ML estimates for known or invented materials (not calculations).

When a-P₀.₄₁Pb₀.₂₅Sn₀.₂₂Ti₀.₁₂O₁.₉₅₅ is calculated with ML-r²SCAN+rVV10 (remark: a learned potential made the glass), the energy of formation from the elements is -2.2 eV/atom.

We ran ML-r²SCAN+rVV10 on triclinic BNbSi₂₂O₄₈ [No. 1] and found that its compression modulus is 38 GPa.

When cubic CoMn₆O₈ [No. 225] is calculated with ML-r²SCAN+U, the compression modulus is 154 GPa.

When Mn and Sn on each other's sites in La3Mn4Sn4 [Immm] (charge: 0) is calculated with ML-r2SCAN meta-GGA, the swap energy ΔE_swap for two nearby atoms is 1.6 eV.